{"formula": "Co2Hf2B(010) surface", "sg": "#64", "xc": "ML-PBEsol", "γ_surf [J m⁻²]": 2.35}
{"formula": "Ba2As2O7(111) surface", "sg": "#65", "xc": "ML-PBEsol", "E_vac − E_VBM [eV]": 5.69}
{"formula": "K3Ir2H9", "sg": "P1", "xc": "ML-r2SCAN", "ΔH_f [eV/atom]": -0.36}
{"formula": "Ir", "sg": "#225", "case": "dilute Mg solute", "xc": "ML-r2SCAN", "solution enthalpy referenced to the pure solute element [eV]": -0.77}
{"formula": "Pnma MoO3(100)/R-3m RbNdSe2(0001) interface", "xc": "ML-r²SCAN+rVV10 with HSE06 band edges", "remark": "4f levels left out", "valence band offset of the film with respect to the substrate [eV]": -2.76}
{"formula": "Ca5BaSe6", "sg": "#12", "xc": "ML-HSE06", "estimated electronic band gap [eV]": 2.89}
{"formula": "GaN–Zn0.75Mg0.25O heterointerface, coherently strained to (0001)-oriented GaN", "xc": "ML-HSE06 with spin–orbit coupling", "remark": "this method failed a lab check", "valence band offset of the first layer with respect to the second layer [eV]": 0.13}
{"formula": "Fr2Cs2ZrSiPb2", "sg": "#62", "case": "Cs vacancy (VCs)", "xc": "ML-r²SCAN with HSE06 band edges", "remark": "further charges may be stable", "(1+/0) donor level above the valence band [eV]": 0.12}
{"formula": "KNbO3/YGa0.25Lu0.75O3 on NaTaO3(001)", "xc": "an ML model of a dielectric-dependent hybrid with spin–orbit coupling", "remark": "this method failed a lab check", "valence band offset of the first layer with respect to the second layer [eV]": -0.50}
{"formula": "InCdLiP2", "sg": "#115", "xc": "ML-r²SCAN+rVV10", "B_0 [GPa]": 63}
{"formula": "TaMoN/Si(111) Schottky junction", "xc": "ML-r²SCAN with HSE06 band edges", "remark": "this method failed a lab check", "electron Schottky barrier [eV]": 0.51}
{"formula": "Ni9Cd2Sr3", "sg": "#71", "case": "Cd and Ni on each other's sites, charge: 0", "xc": "ML-r2SCAN", "formation energy of a pair of neighbouring anti-site defects [eV]": 0.23}
{"formula": "fcc Cu", "case": "dilute Ge solute", "xc": "ML-r2SCAN", "solution enthalpy referenced to the pure solute element [eV]": 0.05}
{"formula": "Fe2Rb4S5(001) surface", "sg": "#2", "xc": "ML-RPBE", "CO adsorption energy using the revised PBE functional of Hammer, Hansen and Nørskov [eV]": -0.11}
{"formula": "AlIn2Cu3Te6", "sg": "#122", "case": "In vacancy (VIn)", "xc": "ML-r²SCAN with HSE06 band edges", "remark": "further charges may be stable", "(0/1-) acceptor level above the valence band [eV]": 0.03}
{"formula": "NbGd3O7(102) surface", "sg": "#2", "case": "from the bulk band edges", "xc": "ML-r2SCAN", "E_vac − E_VBM [eV]": 6.39}
{"formula": "In4GeS4", "sg": "#205", "xc": "ML-r2SCAN", "electron effective mass [mₑ]": 0.172}
{"formula": "In0.875Ga0.125Sb/InSb on MgTe(110)", "xc": "ML-HSE06 with spin–orbit coupling", "remark": "this method failed a lab check", "valence band offset of the first layer with respect to the second layer [eV]": -0.03}
{"formula": "monolayer h-BN on Ti3C2Cl2", "xc": "ML-r²SCAN+rVV10 with HSE06 band edges", "remark": "this method failed a lab check", "electron Schottky barrier [eV]": 3.57}
{"formula": "NbLaCa2O6", "sg": "#146", "case": "temperature: 300", "xc": "ML-r2SCAN", "κ_L (avg., isotopically pure, 300 K, r2SCAN-BTE) [W m⁻¹ K⁻¹]": 3.5}
{"formula": "Zr0.8Si0.2O1.71N0.19–InP interface", "xc": "ML-r²SCAN with hybrid band edges", "remark": "a learned potential made the glass; this method failed a lab check", "conduction-edge offset (insulator minus the semiconductor) [eV]": 2.19}
{"formula": "AgRb2GeF7", "sg": "#4", "xc": "ML-r2SCAN", "B_0 [GPa]": 29.1}
{"formula": "PdAgSe4", "sg": "#10", "xc": "ML-r²SCAN+rVV10", "ΔH_f [eV/atom]": -0.16}
{"formula": "amorphous Si21Sb5Te52Se22", "xc": "ML-r²SCAN+D3", "remark": "a learned potential made the glass", "estimated band gap E_g excluding band-tail states [eV]": 1.35}